Neural-network predictions (not calculations).

[ML-r2SCAN+rVV10] YbPtCl₅ (ytterbium platinum chloride) in Immm, No. 71: electron effective mass = 10.7 mₑ